C12H17AlK4O18 in P-1 by ML-r2SCAN+rVV10 → electron band mass 9.8 m₀
Rh1 S4 Sc1 Sr1 in R3m by ML-DFT-r2SCAN → compression modulus 70 GPa
In0.3125Ga0.6875P0.875Sb0.125/Al0.5Ga0.5As0.5Sb0.5 interface, strained to InP (001) by ML-HSE06 with spin–orbit coupling (remark: this method failed a lab check) → ΔE_c (Al0.5Ga0.5As0.5Sb0.5 relative to In0.3125Ga0.6875P0.875Sb0.125) 0.49 eV
MgAuGa in I4mm by ML-DFT-r2SCAN → ħω_p 7.83 eV
Cd1 Cu2 S3 Si1 Te1 in Cm, molybdenum-on-copper substitution (Mo(Cu)) by ML-DD-RSH-CAM (remark: further charges may be stable) → (0/+) donor level above the valence band 1.56 eV
Bi2MoSbO8 in Cmmm by ML-r2SCAN+U → hole mass 1.71 m₀
P6/mmm AlB2(0001) on F-43m ZnS(110) by ML-r2SCAN+rVV10 with HSE06 band edges (remark: this method failed a lab check) → Schottky barrier height for electrons 1.12 eV
Sr2Ga2ZrO7 in P-421m, (101) surface by ML-DFT-r2SCAN → surface formation energy 1.02 J m⁻²
a-SiO2 with an AuPd overlayer by ML-DFT-r2SCAN (remark: a learned potential made the glass; this method failed a lab check) → Φ_m,eff 4.94 eV
film of MoSi2 on BeTe(110) by ML-DFT-r2SCAN → interfacial energy γ 2.11 J m⁻²
glassy HfO2-SiO2-ZrO2 (43 mol% SiO2 and 9 mol% ZrO2, balance HfO2) by ML-r2SCAN with HSE06's shift (remark: a learned potential made the glass; this method failed a lab check) → predicted optical gap E_opt from Tauc extrapolation 5.74 eV
Ca6 Gd1 O12 Rh3 in C2 by ML-r2SCAN+U and HSE06 → electronic dielectric constant 4.44
HfZrTiNi3SrAs4 in Pm by ML-DFT-r2SCAN → compression modulus 118 GPa
glassy SiO2-Al2O3-Y2O3 (molar ratio 61.1:29.9:9) by an ML model of a learned potential → mass per unit volume 2.87 g/cm³
amorphous La94Si6 oxynitride with 42% N by ML-r2SCAN+rVV10 (remark: a learned potential made the glass) → modulus of elasticity in tension 70 GPa
film of YZn on AlGaN2(000-1) by ML-r2SCAN with HSE06 band edges (remark: this method failed a lab check) → Schottky barrier height for electrons 1.76 eV
monoclinic Nb2O5(100) on palmierite-type Sr3V2O8(0001) by ML-r2SCAN+rVV10 (remark: this method failed a lab check) → work of interfacial separation 0.92 J m⁻²
antimony pentoxide(20-1) surface in C2/m by ML-DFT-r2SCAN → chlorine adsorption energy calculated with the r²SCAN functional 0.89 eV
Cu(100)/single-layer BiOCl contact by ML-r2SCAN+rVV10 → work of adhesion W_adh for rigid separation 0.47 J m⁻²
Cu1 In1 S5 Zn3 in R3c, T = 300 K by ML-DFT-r2SCAN → isotopically pure lattice thermal conductivity 8.3 W m⁻¹ K⁻¹
Th3SeO2 in P-3m1 by ML-DFT (LDA) → formation energy -2.46 eV atom⁻¹
orthorhombic CrB(021) contact on monoclinic ScAl3N4(010) [wurtzite (11-20)] by ML-r2SCAN+rVV10 with HSE06 band edges (remark: this method failed a lab check) → Schottky barrier height for electrons 2.19 eV
TaAl3 on SiGe(001) by ML-r2SCAN with HSE06 band edges (remark: this method failed a lab check) → Schottky barrier height for electrons 0.55 eV
Bi2 Se2 Te1 in C2/m, antisite tellurium on the bismuth sublattice (Te(Bi)) by ML-DD-RSH-CAM (remark: further charges may be stable) → (0/+) donor level above the valence band 0.79 eV